formula; space group; case; method; remark; result
amorphous Ge23Sb16S61; -; -; ML-r2SCAN+D3; a learned potential made the glass; estimated gap without tail states 2.10 eV
La2Te3; Fdd2; La vacancy; ML-HSE; further charges may be stable; transition level above valence band (0/-1) 0.28 eV
tetragonal Pt2Si(112)/orthorhombic InS(010); -; -; ML-r2SCAN+rVV10; this method failed a lab check; work of separation 1.63 J/m²
ordered GaSb0.125As0.875; F-43m; -; ML-r2SCAN+rVV10; -; mean linear thermal expansion at 300 K 6.4 ppm/K
Fm-3m HfC(100) on I41/amd HfSiO4(110), fit 2; -; -; ML-r2SCAN+rVV10 with HSE06 band edges; this method failed a lab check; electron barrier 2.35 eV
Na3UV2S6; C2/m; -; ML-r²SCAN; -; estimated band gap 0.24 eV
hexagonal LiO(10-12) on top of rhombohedral Y6WO12(01-12); -; -; ML-r2SCAN+rVV10 with HSE06 band edges; -; valence offset (film less substrate) 0.41 eV
Hf2Ag3In2; C2/m; -; ML-r²SCAN; -; formation energy -0.06 eV/atom
SrLa2TiN4; Cmcm; (021) surface; ML-r²SCAN; -; surface energy 1.02 J/m2
cubic GaSb(111)A covered by rhombohedral Bi(0001), lattice match 2; -; -; ML-r2SCAN+rVV10 with HSE06 band edges; this method failed a lab check; electron barrier 0.58 eV
Ga2AlZr6; P-62m; -; ML-r2SCAN, quasi-harmonic to first order; -; mean linear thermal expansion at 300 K by r2SCAN 8.4 10⁻⁶/K
Cd9Hf2Ca3O16; C222; -; ML-r²SCAN; -; mean lattice thermal conductivity with one isotope of each element at 300 K by the Boltzmann equation in r2SCAN 4.8 W/(m K)